Machine-learning estimates, not calculations

Q: What does surrogate HSE06 give for a Li_i interstitial beside a Li_i interstitial in α-quartz SiO2?
A: The Fermi-level-dependent binding energy at the conduction band's bottom is 0.38 eV.